CaGa$_4$ (No. 139)
functional: ML-r2SCAN
plasma energy: 5.00 eV

HoSc$_2$Al$_2$GaB$_{12}$ (No. 43)
functional: ML-r2SCAN
plasma energy: 4.13 eV

Sr$_6$Pt$_2$In (No. 71)
functional: ML-r2SCAN
plasma energy: 1.91 eV

La$_5$AsMg$_6$ (No. 2)
functional: ML-r2SCAN
plasma energy: 1.83 eV

Y2Pd5Au (I4/mmm)
functional: ML-r2SCAN
plasma energy: 4.09 eV

TiNb7Ge4 (C2/c)
functional: ML-r2SCAN
plasma energy: 2.37 eV

YMg$_2$Al$_5$ (No. 139)
functional: ML-r2SCAN
plasma energy: 5.71 eV

LaYInCu (No. 69)
functional: ML-r2SCAN
plasma energy: 2.92 eV